# Output of a DFT surrogate for real and hypothetical materials

ML-DFT-r2SCAN run on Cr (Im-3m), dilute Sn solute finished: solution enthalpy referenced to the pure solute element = 1.06 eV